# Estimates from a network trained on simulations for possibly hypothetical materials (not calculations)

crystal & theory & remark & W$_{sep}$ [J m⁻²] \\
\hline
M-GdNbO$_4$(22$\bar{1}$) covered by cubic KHgF$_3$(110) & ML-r2SCAN+rVV10 & this method failed a lab check & 1.6 \\
rhombohedral molybdenum diboride (10$\bar{1}$4) covered by cubic strontium oxide (100) & ML-r2SCAN+rVV10 & this method failed a lab check & 1.2 \\
Fdd2 Ag2O3(010) on Cm InGa3N4(010) [wurtzite (11-20)] & ML-r2SCAN+rVV10 & this method failed a lab check & 2.6 \\
rhombohedral NaTmS$_2$(0001) covered by rhombohedral alumina(0001) & ML-r2SCAN+rVV10 & this method failed a lab check & 1.1 \\
R-3m RbTmS2(10-14) on P-6m2 MoP(10-11) & ML-r2SCAN+rVV10 & this method failed a lab check & 1.3 \\
cubic cesium chloride (100) covered by half-Heusler ThNiSn(110) & ML-r2SCAN+rVV10 & this method failed a lab check & 0.6 \\
CaFe2O4-type strontium yttrium oxide (001) covered by hexagonal niobium disilicide (10$\bar{1}$0) & ML-r2SCAN+rVV10 & this method failed a lab check & 1.7 \\
Sr$_3$VN$_3$(100) [Cmcm] covered by hexagonal Nb$_5$N$_6$(10$\bar{1}$0) & ML-r2SCAN+rVV10 & this method failed a lab check & 2.3 \\
cubic PdCu$_3$(100) covered by tetragonal tin monoxide (001) & ML-r2SCAN+rVV10 & this method failed a lab check & 1.7 \\
Fm-3m KI(110) on Fm-3m KBr(110) & ML-r2SCAN+rVV10 & this method failed a lab check & 0.3 \\
monoclinic lutetium niobate (010) covered by cubic aluminum arsenide (111)A & ML-r2SCAN+rVV10 & this method failed a lab check & 1.1 \\
cubic manganese sulfide (100) covered by tetragonal zinc tin arsenide (101) & ML-r2SCAN+rVV10 & this method failed a lab check & 0.5 \\
R-3m CuAlO2(01-12) on Fm-3m HfN(100) & ML-r2SCAN+rVV10 & this method failed a lab check & 1.7 \\
tetragonal TaRu(101) covered by tetragonal BaHfN$_2$(001) & ML-r2SCAN+rVV10 & this method failed a lab check & 1.7 \\
cubic calcium oxide (100) covered by L12 trinickel silicide (110) & ML-r2SCAN+rVV10 & this method failed a lab check & 1.6 \\
tetragonal germanium dioxide (110) covered by orthorhombic cobalt sulfarsenide (120), fit 3 & ML-r2SCAN+rVV10 & this method failed a lab check & 0.7 \\
orthorhombic ruthenium diarsenide (001) covered by hexagonal cobalt(0001) & ML-r2SCAN+rVV10 & this method failed a lab check & 3.2 \\
D0a Cu$_3$Al(001) covered by body-centered cubic tungsten(110) & ML-r2SCAN+rVV10 & this method failed a lab check & 4.2 \\
cubic pyrochlore calcium pyrotantalate (100) covered by cubic potassium magnesium fluoride (100), fit 2 & ML-r2SCAN+rVV10 & this method failed a lab check & 1.0 \\
orthorhombic Pt$_3$Ge$_2$(100) covered by orthorhombic lanthanum borate (100), fit 2 & ML-r2SCAN+rVV10 & this method failed a lab check & 1.2 \\
cubic hafnium oxide (110) covered by monoclinic gallium oxide (100) & ML-r2SCAN+rVV10 & this method failed a lab check & 1.5 \\
trigonal barium zincate (10$\bar{1}$0) covered by orthorhombic calcium orthostannate (010) & ML-r2SCAN+rVV10 & this method failed a lab check & 2.1 \\
monoclinic alumina(100) covered by cubic yttrium phosphide (100) & ML-r2SCAN+rVV10 & this method failed a lab check & 0.6 \\
I4/mcm CuAl2(101) on Fm-3m RbF(100) & ML-r2SCAN+rVV10 & this method failed a lab check & 0.5 \\
orthorhombic strontium stannate (010) covered by NaCl-type thorium monophosphide (100) & ML-r2SCAN+rVV10 & this method failed a lab check & 2.9 \\
cubic Laves phase YRh$_2$(111) covered by bct indium(101) & ML-r2SCAN+rVV10 & this method failed a lab check & 2.9 \\
cubic boron arsenide (110) covered by CuAu-I-type platinum manganese (001) & ML-r2SCAN+rVV10 & this method failed a lab check & 2.5 \\
P42/mnm SnO2(110) on C2/c Lu2SiO5(10-1) & ML-r2SCAN+rVV10 & this method failed a lab check & 1.5 \\
rhombohedral LaCuO$_2$(01$\bar{1}$2) covered by tetragonal SrAu$_2$O$_4$(110) & ML-r2SCAN+rVV10 & this method failed a lab check & 1.6 \\
CdI2-type palladium ditelluride (0001) covered by cubic scandium monosulfide (100) & ML-r2SCAN+rVV10 & this method failed a lab check & 1.0 \\
cubic titanium nitride (100) covered by tetragonal silver indium selenide (110) & ML-r2SCAN+rVV10 & this method failed a lab check & 0.8 \\
cubic beryllium selenide (110) covered by cubic barium fluoride (111) & ML-r2SCAN+rVV10 & this method failed a lab check & 0.8 \\